{"compound": "Ta2RhNbIn4", "space_group": "I-4m2", "method": "ML-r2SCAN", "elastic constant C13 [GPa]": 111}
{"compound": "Ca3Pt2Ga4", "space_group": "No. 12", "method": "ML-r2SCAN", "Im ε_inter at ħω = 1.25 eV": 22.0}